TlAsS4 (space group P1) was studied in ML-r²SCAN, where its effective mass of holes equals 1.5 mₑ.
Within ML-r2SCAN+rVV10, Mg2Np3S8 (space group C2/m) is found to have an effective mass of holes of 4 mₑ.
TlAsS2O8 (space group R-3) was studied in ML-r2SCAN+U, where its effective mass of holes equals 4 mₑ.
V2Sc2MgO8 (space group C2) was studied in ML-r2SCAN+U, where its effective mass of holes equals 8 mₑ.
Ga2RbCsBr8 (space group R-3) was studied in ML-r2SCAN+rVV10, where its effective mass of holes equals 8 mₑ.
Within ML-r2SCAN+rVV10, NpLa2Na3S6 (space group C2/m) is found to have an effective mass of holes of 10 mₑ.
CrSi6O12 (space group P-1) was studied in ML-r2SCAN+U, where its effective mass of holes equals 29 mₑ.
Co2SiSCl11O5 (space group P1) was studied in ML-r2SCAN+rVV10, where its effective mass of holes equals 13 mₑ.
Within ML-r2SCAN+rVV10, averaged at 300 K, Al3In2B4ClO13 (space group P21/c) is found to have an average hole effective mass of 8 mₑ.
Zr4SiSb4Os2Pt4 (space group P-1) was studied in ML-r²SCAN, where its effective mass of holes equals 1.2 mₑ.
Within ML-r2SCAN+rVV10, C34H20Br2O8 (space group P-1) is found to have an effective mass of holes of 6 mₑ.
Pb3V3Li2NaO12 (space group C2) was studied in ML-r2SCAN+rVV10, where its effective mass of holes equals 2.6 mₑ.
Mo3Sr2O4F11 (space group R-3c) was studied in ML-r²SCAN, where its effective mass of holes equals 17 mₑ.
Within ML-r2SCAN+U, Co2B2AsPO8 (space group P21/c) is found to have an effective mass of holes of 11 mₑ.
Mn4Zn8MoW3O24 (space group P-1) was studied in ML-r2SCAN+U, where its effective mass of holes equals 8 mₑ.
Within ML-r2SCAN+rVV10, NbRb3Cl7 (space group P4/mbm) is found to have an effective mass of holes of 15 mₑ.
Within ML-r2SCAN+rVV10, Zn2Mg3K5Sb5Te15 (space group C2/m) is found to have an effective mass of holes of 0.7 mₑ.
V3TiNa3O8 (space group R3m) was studied in ML-r2SCAN+U+rVV10, where its effective mass of holes equals 4 mₑ.
Mo7H12I3NO4 (space group P-1) was studied in ML-r2SCAN+rVV10, where its effective mass of holes equals 7 mₑ.
ordered CsI0.5Br0.5 (space group R-3m) was studied in ML-r2SCAN+rVV10, where its effective mass of holes equals 4 mₑ.
C10H10VN8O6 (space group P-1) was studied in ML-r2SCAN+rVV10, where its effective mass of holes equals 17 mₑ.
PuRbSbO6 (space group Imma) was studied in ML-r²SCAN, where its effective mass of holes equals 8 mₑ.
Tl2KBiBr4 (space group P2/m) was studied in ML-r2SCAN+rVV10, where its effective mass of holes equals 0.4 mₑ.
Within ML-r2SCAN+U+rVV10, HgBa2Br6 (space group P21/c) is found to have an effective mass of holes of 4 mₑ.
Within ML-r2SCAN+rVV10, C10H12N2O4Te (space group P-1) is found to have an effective mass of holes of 5 mₑ.
Within ML-r2SCAN+rVV10, C13H14N2O4 (space group Cc) is found to have an effective mass of holes of 12 mₑ.
Within ML-r2SCAN+U, Cu3VK5O9 (space group Pna21) is found to have an effective mass of holes of 20 mₑ.
TaCu3TeS3 (space group R3m) was studied in ML-r²SCAN, where its effective mass of holes equals 0.8 mₑ.
Sr4OBr6 (space group P63mc) was studied in ML-r2SCAN+rVV10, where its effective mass of holes equals 8 mₑ.
Within ML-r2SCAN+rVV10, SnIn10K2S16 (space group Pmm2) is found to have an effective mass of holes of 2.1 mₑ.
Mg4Ca2Se3F6 (space group P21/m) was studied in ML-r2SCAN+rVV10, where its effective mass of holes equals 1.0 mₑ.
Nb2PbMg2O8 (space group C2/c) was studied in ML-r²SCAN, where its effective mass of holes equals 3.1 mₑ.